ML-r²SCAN predicts that Co$_2$AuW (Fm$\bar{3}$m, #225) has a plasma frequency of 3.70 eV.

ML-r²SCAN predicts that Fe6NiGaN2 (Fm-3m) has a plasma frequency of 2.85 eV.

ML-r²SCAN predicts that Mg4ZnBiSbPd4 (R-3c) has a plasma frequency of 4.30 eV.

ML-r²SCAN predicts that Au$_5$Rh$_2$Zn$_2$NdSr (Fm$\bar{3}$m, #225) has a plasma frequency of 3.91 eV.

ML-r²SCAN predicts that Cu$_3$PdLa$_2$ (Pmm2, #25) has a plasma frequency of 4.34 eV.

ML-r²SCAN predicts that Ge4VPd3 (P4/mmm) has a plasma frequency of 3.64 eV.

ML-r²SCAN gives In$_3$AgCa$_4$ (P4/mmm, #123) a plasma frequency of 5.39 eV.

ML-r²SCAN, from the Fermi surface predicts that Mn3Si3Ge (P4/mmm) has a mean plasma energy ħω_p of 3.17 eV.

ML-r²SCAN gives Ga$_2$Au$_8$Sc (P$\bar{1}$, #2) a plasma frequency of 4.49 eV.

ML-r²SCAN gives Ga$_2$Pt$_2$MgSc (P$\bar{3}$m1, #164) a plasma frequency of 5.97 eV.

ML-r²SCAN predicts that Ba$_6$SrTi$_3$Si$_6$Ni$_9$ (Amm2, #38) has a plasma frequency of 1.83 eV.

ML-r²SCAN predicts that Cr$_2$Y$_2$C$_3$ (C2/m, #12) has a plasma frequency of 2.22 eV.

ML-r²SCAN predicts that VFeAu (I4mm) has a plasma frequency of 4.06 eV.

ML-r²SCAN gives Ga$_3$Si$_4$Ni$_3$Sn$_2$Mo$_3$ (Imm2, #44) a plasma frequency of 2.71 eV.

ML-r²SCAN, from the Fermi surface gives Au$_2$Sr (Fd$\bar{3}$m, #227) a mean plasma energy ħω_p of 4.83 eV.

ML-r²SCAN gives GaAu$_5$Sc$_6$ (Cmmm, #65) a plasma frequency of 3.96 eV.